ML estimates for real and hypothetical materials

When the interface of PbHf0.25Sn0.75O3 with BaZr0.25Ti0.75O3, (001) orientation, at the in-plane lattice constant of KNbO3 is calculated with an ML model of a dielectric-dependent hybrid + SOC (remark: this method failed a lab check), the CBM of BaZr0.25Ti0.75O3 relative to PbHf0.25Sn0.75O3 is -0.44 eV. We ran ML-r2SCAN on orthorhombic AlCuO2Pd2 (space group P212121, no. 19) and found that its estimated bandgap is 0.00 eV. When triclinic lithium nitridoborate (space group P-1, no. 2) is calculated with ML-r²SCAN+rVV10, the ΔHf is -1.00 eV/atom. When tetragonal O8PTm2V (space group I-4m2, no. 119) is calculated with ML-r2SCAN (remark: 4f levels left out), the estimated bandgap is 3.51 eV. When the (001) surface of Sr2In2PbS7 (space group P21/m) is calculated with ML-r²SCAN+rVV10, the ionization potential (IP) is 5.77 eV. We ran ML-r²SCAN+U on Mn2Zn2CrPH2O10 (space group P21/m) (remark: without LO-TO splitting) and found that its ω_max(Γ) is 3330 cm⁻¹. We ran ML-r2SCAN on the (100) surface of Nb6CoRu5 (space group C2/m) and found that its surface energy γ is 2.50 J/m2. We ran ML-r2SCAN on the interchange of one Sb atom and one Pt atom in tetragonal La3Pt4SbZn3 (space group I41md, no. 109) (charge: 0) and found that its site-exchange energy for two neighboring atoms is 0.97 eV.